# Approximate values from a learned model for real and hypothetical materials (not simulated directly)

With ML-r2SCAN+U+rVV10, we obtain for Hf2O3F2 [Cmmm, #65] a predicted direct gap Eg^dir of 5.30 eV.